Output of a DFT surrogate:

Compound  Space group  System  Method  Remark  Result
InCaSe₃  P2₁/c  (100)-oriented surface  ML-r²SCAN  -  valence band maximum below the vacuum level 5.42 eV
LaLu₀.₅Ga₀.₅O₃/lead titanate heterojunction on YInO₃(001)  -  -  an ML model of a dielectric-dependent hybrid + spin-orbit coupling  this method failed a lab check  conduction-band edge of PbTiO₃ above that of LaGa₀.₅Lu₀.₅O₃ -3.29 eV
Pd5Pt5Al2  C2/m  -  ML-r²SCAN  -  bulk elastic modulus 213 GPa
Nb₂Co₂InSb  I-42d  (101)-oriented surface  ML-r²SCAN  -  valence band maximum below the vacuum level 4.26 eV